Surrogate-model predictions

formula  method  remark  interfacial work of separation [J/m2]
NiAl(110) on LaAlO3(10−14) (rhombohedral perovskite structure)  ML-predicted r²SCAN+rVV10  this method failed a lab check: a work of adhesion's change between two substrates  1.57
P63/mmc Ti(0001) on P63/mmc Mg(10-10)  ML-predicted r²SCAN+rVV10  -  2.45
cubic ScAl$_{3}$(110) grown on hexagonal Ru(10-11)  ML-predicted r²SCAN+rVV10  -  4.35
orthorhombic AuSn$_{4}$(001) grown on tetragonal ZrH$_{2}$(101)  ML-predicted r²SCAN+rVV10  -  1.36
rhombohedral NaErS$_{2}$(10-14) grown on tetragonal LaOCl(001)  ML-predicted r²SCAN+rVV10  -  0.7
cubic LaN(100) grown on cubic LiCl(100)  ML-predicted r²SCAN+rVV10  -  0.75
NaCl-type ThGe(100) grown on cubic PbSe(100)  ML-predicted r²SCAN+rVV10  this method failed a lab check: work of separation  1.55
cubic Nb$_{3}$Ge(100) grown on cubic CsH(100)  ML-predicted r²SCAN+rVV10  this method failed a lab check: work of separation  1.06